# Properties predicted by machine learning for known or invented materials (not calculations)

* Mg8N4S [F-43m]: ML-r2SCAN widest phonon gap 18 cm-1
* Cu2FeCaS4 [I-42m]: ML-r2SCAN widest phonon gap 31 cm-1
* K2Pd(SeO4)2 [P-1]: ML-r2SCAN widest phonon gap 219 cm-1
* Y3AuGeSe7 [P63, hexagonal]: ML-r2SCAN widest phonon gap 34 cm-1
* Li2BeH4 (lithium tetrahydroberyllate) [P21/c, monoclinic]: ML-r2SCAN widest phonon gap 428 cm-1
* C12H10Cl2HgSb2O4 [P-1, triclinic]: ML-r2SCAN+rVV10 widest phonon gap 1513 cm-1
* Sr2Au3Hg intermetallic [I4/mmm, tetragonal]: ML-r2SCAN widest phonon gap 7 cm-1
* rubidium cerium scandium sulfide (Rb2CeScS4) [P2/m, monoclinic]: ML-r2SCAN+rVV10 widest phonon gap 8 cm-1
* lithium chromium tungsten oxide (LiCrW2O8) [C2/c, monoclinic]: ML-r2SCAN+U widest phonon gap 23 cm-1
* copper zirconium tin oxide (Cu2ZrSnO6) [R-3c, rhombohedral]: ML-r2SCAN widest phonon gap 39 cm-1
* strontium beryllium hydride (SrBeH4) [Cmc21, orthorhombic]: ML-r2SCAN widest phonon gap 290 cm-1
* Nd3Au3Bi4 intermetallic [I-43d, cubic]: ML-r2SCAN+rVV10 widest phonon gap 4 cm-1
* strontium hafnium vanadium oxide (Sr3HfV2O9) [C2, monoclinic]: ML-r2SCAN+U widest phonon gap 81 cm-1
* ScGe [Pm-3m]: ML-r2SCAN widest phonon gap 2 cm-1
* CsAsO2C2H4 [P43212, tetragonal]: ML-r2SCAN widest phonon gap 1578 cm-1
* B2PN [I-42d, tetragonal]: ML-r2SCAN widest phonon gap 60 cm-1
* bismuth aluminum sulfide (BiAl2S4) [P-1, triclinic]: ML-r2SCAN+rVV10 widest phonon gap 26 cm-1
* calcium yttrium niobium oxide (Ca2YNbO6) [I4/m, tetragonal]: ML-r2SCAN widest phonon gap 105 cm-1
* CsVO2N2H4 [P43212]: ML-r2SCAN widest phonon gap 1820 cm-1
* molybdenum arsenide (Mo2As) [P63/mmc, hexagonal]: ML-r2SCAN widest phonon gap 1 cm-1
* ordered Zn0.25Cd0.25Hg0.5Te0.75S0.25 [Pmna, orthorhombic]: ML-r2SCAN+rVV10 widest phonon gap 64 cm-1
* niobium nickel sulfide (Nb2Ni3S8) [Pbam, orthorhombic]: ML-r2SCAN widest phonon gap 5 cm-1
* copper manganese aluminum selenide (CuMnAlSe3) [Cm, monoclinic]: ML-r2SCAN widest phonon gap 61 cm-1
* Li2GeSe3 [Imm2, orthorhombic]: ML-r2SCAN widest phonon gap 47 cm-1